Task: estimate the ML-r²SCAN+D4 result for Y2HAsO2 [Cmcm, orthorhombic].
Answer: predicted least direct gap 1.0 eV

Q: What does ML-r²SCAN+rVV10 give for Rb3Bi3PuS8 [R-3m, rhombohedral]?
A: The formation energy with spin-orbit coupling is -1.1 eV/atom.